Estimates, from a fitted model

For each compound: ML-estimated refraction index; ML-estimated formation enthalpy [eV/atom]; ML-estimated Debye temperature θ_D [K]; ML-estimated shear modulus [GPa]
Na2La2ZrSiC2O12 = 1.8, -2.9, 440, 39.1
NaInCO3F2 = 1.6, -2.1, 350, 25.6
Ga2GeO4 (#62) = 1.9, -2.0, 380, 38.5
Fm-3m Sr0.7Ba0.3O = 1.9, -3.0, 370, 49.5
MgGeAs2 = 3.2, -0.34, 300, 27.4
Sr2CBr2O3 (#127) = 1.7, -2.5, 240, 18.1
Mn3H2SCN8 (#62) = 2.1, -0.08, 370, 23.9
CaSiCl6 = 1.7, -1.9, 220, 8.8